Within ML-r2SCAN, the (11-20) surface of ZnIn2As2Te [P3m1] (from the bulk band edges) is found to have an ionisation energy of 5.05 eV.